At the ML-r²SCAN with HSE06 band edges level, the Co2Si/6H-SiC(0001) contact (remark: this method failed a lab check) shows an electron barrier of 1.18 eV.
According to ML-r²SCAN with HSE06 band edges, the WSi2/In2AsP(001) contact (remark: this method failed a lab check) has an electron barrier of -0.03 eV.
At the ML-r²SCAN with HSE06 band edges level, the Ir2P/Ge(110) contact (remark: this method failed a lab check) shows an electron barrier of 0.54 eV.
At the ML-r²SCAN with HSE06 band edges level, Ti2Pd3 on 6H-SiC(0001) (remark: this method failed a lab check) shows an electron barrier of 1.19 eV.